Wherever a method is named below, the value is a machine-learned estimate of what it would give, not a calculation or measurement. Some random noise has been added.

The segregation energy (minimum dopant energy over interface sites minus its energy within the semiconductor) obtained with surrogate r2SCAN for interstitial Na at the interface that Si(111) forms with Ta2Co (remark: an idealized interface) is -2.3 eV.
Surrogate r2SCAN puts the segregation energy (minimum dopant energy over interface sites minus its energy within the semiconductor) for Te at a site normally held by Si at the interface of NbIr on SiGe(001) (remark: an idealized interface) at -1.7 eV.
The short answer is that the surrogate r2SCAN segregation energy for interstitial vanadium at an interface site in the Tm (hcp)/SiGe(001) stack (remark: an idealized interface) is about -1.8 eV.
Our surrogate HSE06 estimate of the neutral-state binding energy for the Co-on-Al substitution paired with the Al vacancy at nearest-neighbour distance in wurtzite AlN is about 1.78 eV.
According to surrogate r2SCAN, the energy of segregation (dopant at the optimal interface site minus dopant in the semiconductor) for the Mn interstitial at the boundary between Si(110) and a film of Cu (remark: an idealized interface) equals about -1.6 eV.
With the surrogate r2SCAN functional, the interfacial segregation energy (energy at the preferred interface site, taking the semiconductor interior as zero) for an interstitial C atom where GdSi2 meets Si(110) (remark: an idealized interface) works out to about -2.6 eV.
Method: surrogate HSE06; property: defect-pair binding energy (all species neutral, positive for attraction); structure: the Re_Si substitutional defect immediately neighbouring substitutional Ni in Si; value: about 0.96 eV.
The short answer is that the surrogate HSE06 pairing energy (isolated neutral defects minus neutral pair, positive if bound) for Ga at a site normally held by Ge paired with interstitial Al at nearest-neighbour distance in Ge is 1.46 eV.
In this work, the neutral-pair binding energy (positive when the pair is more stable than its separate neutral parts) for the nearest-neighbour pair of the Nb-on-Zn substitution and Cl substituting for O in ZnO at the surrogate HSE06 level is -1.16 eV.
We consider a vacancy left by a missing Ti atom and the Cu_i defect in adjacent positions in the TiO2 (P42/mnm) lattice, for which the surrogate HSE06 pair stabilization energy (energy saved by combining two neutral defects into a neutral complex) is 5.42 eV.
In this work, the pair binding energy (energy of the isolated neutral defects minus that of the neutral pair) for a complex of N on the Mo sublattice and a single F adatom at nearest-neighbour separation in monolayer MoTe2 at the surrogate HSE06 level is about 1.19 eV.
Our surrogate HSE06 estimate of the binding energy for the nearest-neighbour configuration of vanadium at an interstitial site and Ta at an interstitial site in SrTiO3 (I4/mcm) (remark: all defects neutral) is 2.0 eV.
Checked the surrogate HSE06 binding energy (energy released when two neutral defects form a neutral pair) for the Zn_Ge substitutional defect directly beside one Cu atom in place of a host Ge atom in SiGe, ordered as zinc blende (the real alloy is random) and got about 0.4 eV.
In the surrogate HSE06 description of the nearest-neighbour configuration of substitutional Si on the Te site and N on the Te sublattice in CdTe (F-43m), the neutral complex binding energy is -0.2 eV.
In the surrogate r2SCAN+rVV10 description of RuAl(110) on CrB-type TaB(111) with H at 1/3 monolayer coverage between them (remark: this method has passed no lab check, and failed one on pairs that react), the relaxed adhesion energy (work per area to split the interface, minimized over which surface keeps the impurity) is 3.8 J/m2.
